CaY2VO6 (space group P1) by ML-HSE06 -> electronic dielectric constant 3.99
amorphous Hf23.7Al10.9Ba5.6O40.7N19.1 by ML-r2SCAN+rVV10 (remark: a learned potential made the glass) -> modulus of elasticity 123 GPa
GaN/a-Al0.9Sn0.1O1.13N0.28 interface by ML-r2SCAN with hybrid band edges (remark: a learned potential made the glass; this method failed a lab check) -> conduction band offset (insulator relative to the semiconductor) 1.02 eV
hexagonal V2Ba3Se3S4 (space group P63) by ML-r2SCAN+rVV10 -> bulk modulus 36.2 GPa